# Output of a DFT surrogate for real and hypothetical materials (not first-principles results)

| crystal | symmetry | case | theory | remark | result |
|---|---|---|---|---|---|
| C2H8N5O3P | P2_1/c, monoclinic | N_i migration, ion charge: 2, path: the easiest | ML-HSE06 on a learned potential's paths | - | migration barrier 0.8 eV |
| lutetium orthotantalate | P2/c, monoclinic | neon interstitial (Ne_i) | an ML model of the study of a defect (r2SCAN, against HSE06's band edges, with one trapped carrier's self-interaction removed) | further charges may be stable | defect's formation energy in mid-gap, under the growth that favours it 2.9 eV |
| bilayer VSe2Br2 | - | - | ML-r2SCAN+rVV10 | this method failed a lab check | work of separation 0.23 J/m² |
| InGaSiNi (10-10) | P-62m, hexagonal | - | ML-r2SCAN | - | adsorption energy of CH3 by r2SCAN 0.4 eV |
| B2 barium sulphide (110) | - | from the bulk band edges | ML-HSE06 | - | ionization energy 4.4 eV |
| a-Si0.78Al0.22O1.62N0.18 | - | - | ML-r2SCAN with HSE06's shift | a learned potential made the glass; this method failed a lab check | predicted Tauc gap 6.3 eV |
| Ru2KO5 | Cmcm, orthorhombic | - | ML-HSE06 | - | predicted band gap 0.2 eV |
| Au6PdMg (011) | Fmmm, orthorhombic | - | ML-r2SCAN | - | surface energy 1.1 J/m² |
| BaHo2PtO5 | P4/mbm | - | ML-r2SCAN | 4f levels left out | predicted band gap 2.7 eV |
| FeTcHfSb (110) | F-43m, cubic | - | ML-r2SCAN | - | surface energy 2.0 J/m² |
| CdAg2GeSe3S | Cm, monoclinic | - | ML-HSEsol | - | predicted band gap 1.1 eV |
| Ca2Yb(BO3)2 | C2/m | - | ML-HSE06 | - | predicted band gap 1.6 eV |
| Pmn21 Cu2ZnSiS4(010) on Fd-3m Si(100) | - | - | ML-r2SCAN+rVV10 with HSE06 band edges | - | valence offset (film less substrate) -0.9 eV |
| TiOs in contact with Si(111), with interfacial B | - | - | ML-r2SCAN with HSE06 band edges | this method failed a lab check | electron barrier 0.5 eV |
| hexagonal Lu(10-10) deposited on trigonal BeF2(10-10) | - | - | ML-r2SCAN+rVV10 | this method failed a lab check | work of separation 1.6 J/m² |
| SrZn2O2Cl2 | P21/c | N on O's site | ML-HSE06 | further charges may be stable | transition level above valence band (0/-1) 2.5 eV |